Approximate values from a learned model for possibly hypothetical materials

formula; space group; theory; electron effective mass [m_0]
triclinic C13H13F2IAg2; P-1; ML-r²SCAN+rVV10; 2.71